Estimates for ideal, clean interfaces

With ML-estimated r2SCAN+rVV10, we obtain for the Nb3Au(111)/Bi3Se4(0001) interface a separation work of 3 J/m².
Calculations on the YGe(010)/TaN(10-10) [P-6m2] interface with ML-estimated r2SCAN+rVV10 yield a separation work of 2.19 J/m².
With ML-estimated r2SCAN+rVV10, we obtain for the Zr2Si(101)/BiGaO3(001) interface (remark: this method failed a lab check: work of separation) a separation work of 2.32 J/m².
With ML-estimated r2SCAN+rVV10, we obtain for the ScGe(010)/Ni3C(01-12) interface a separation work of 3.33 J/m².
Calculations on the PtTe(0001)/Al4CO4(110) interface with ML-estimated r2SCAN+rVV10 (remark: this method failed a lab check: work of separation) yield a separation work of 0.35 J/m².
Calculations on Mo(110) on a W-terminated CuAl2-type W2B(001) substrate with ML-estimated r2SCAN+rVV10 (remark: this method has passed no lab check, and failed one on pairs that react) yield an ideal work of separation (W_sep) of 6.2 J/m².
With ML-estimated r2SCAN+rVV10, we obtain for I-4 ZnAl2Se4(100) on Pnnm RuAs2(010) a separation work of 0.62 J/m².
With ML-estimated r2SCAN+rVV10, we obtain for the In(101)/TiSe2(0001) interface a separation work of 0.62 J/m².
With ML-estimated r2SCAN+rVV10, we obtain for the CoSi(100)/Rh(100) interface a separation work of 4.5 J/m².
With ML-estimated r2SCAN+rVV10, we obtain for Pm-3m TmMg(110) on Fd-3m C(110) (remark: this method failed a lab check: work of separation) a separation work of 4.07 J/m².
With ML-estimated r2SCAN+rVV10, we obtain for the RbAu(100)/orthorhombic BaTiO3(100) interface a separation work of 0.69 J/m².
With ML-estimated r2SCAN+rVV10, we obtain for Pm-3m TbHg(110) on Fm-3m Ag(111) a separation work of 2.1 J/m².